triclinic C4H8CoO7 (space group P-1) | ML-HSE06, on the structure from r2SCAN+U | high-frequency dielectric constant 2.57
triclinic CoFeO8Sb2 (space group P1) | ML-r2SCAN+U | hole mass 3.3 m_e
SrAu9Zn2 (space group I41/amd), (110) surface | ML-r2SCAN meta-GGA | surface energy σ 0.88 J/m^2
tetragonal Cs2Hf2O6Pb (109) (space group I4/mmm) | ML-r2SCAN+U | surface energy σ 0.64 J/m^2
LuNb2C3 (space group C2/m) | ML-r2SCAN meta-GGA | G-modulus 189 GPa
CuAu(101)/B-terminated scandium diboride (0001) (aluminium diboride structure) interface | ML-r2SCAN+rVV10 (remark: this method failed a lab check) | interfacial work of separation 3.39 J/m^2
Pd2Si on α-Ga2O3(0001) | ML-r2SCAN meta-GGA | specific interfacial energy 0.68 J/m^2
calcium(111)/yttrium fluoride (010) (β-YF3 structure) interface | ML-r2SCAN+rVV10 with HSE06 band edges | n-SBH 2.27 eV
tetragonal Ir2Si2U (space group P4/nmm) | ML-r2SCAN meta-GGA | B0 196 GPa
amorphous 43.3Sc2O3-33.3TiO2-11.7La2O3-11.7Al2O3 (mol%) | ML-r2SCAN+rVV10 (remark: a learned potential made the glass) | E_form -3.64 eV atom⁻¹
tetragonal Ag2MoSe4 (space group P-42m) | ML-r2SCAN and r2SCAN+rVV10 | static dielectric constant ε0 7.0
cubic lead selenide (111)/cubic barium stannate (100) junction | ML-r2SCAN+rVV10 (remark: this method failed a lab check) | interfacial work of separation 0.79 J/m^2
orthorhombic Cu42Ga2GeSi3 (space group Amm2) | ML-r2SCAN meta-GGA | E_f -0.01 eV atom⁻¹
amorphous H66Al24La10 oxynitride with 60% N | ML-r2SCAN+rVV10 (remark: a learned potential made the glass) | density 3.92 g/cm3
cubic Ga3Nb (331) (space group Fm-3m) | ML-r2SCAN meta-GGA | surface energy σ 1.20 J/m^2
amorphous Ge9Se37Te54 | ML-r2SCAN+rVV10 (remark: a learned potential made the glass) | E_form 0.04 eV atom⁻¹
Cr83K17 amorphous alloy | ML-r2SCAN meta-GGA (remark: a learned potential made the glass) | E_form 0.56 eV atom⁻¹
HgP2 (space group I4122), P vacancy | ML-HSE06 hybrid DFT (remark: further charges may be stable) | (+/0) defect level above the top of the valence band 0.72 eV
tetragonal Al2GaNb15Sb6 (100) (space group I4/mcm) | ML-r2SCAN meta-GGA | WF 4.16 eV
triclinic Fe6Mn3O2S6Se4 (space group P1) | ML-r2SCAN+rVV10 | G-modulus 15.7 GPa
monoclinic N4O12Sn (space group P21/c) | ML-r2SCAN and r2SCAN+rVV10 | high-frequency dielectric constant 2.55
monoclinic O7Sb2SnZn (space group P21/c) | ML-r2SCAN+U | hole mass 3.6 m_e
orthorhombic Au5Ca2Sn5 (space group Pmmm) | ML-r2SCAN meta-GGA | E_f -0.37 eV atom⁻¹
orthorhombic Ga3Pt4Sc2 (010) (space group Cmce) | ML-RPBE | DFT-RPBE CO adsorption energy -0.87 eV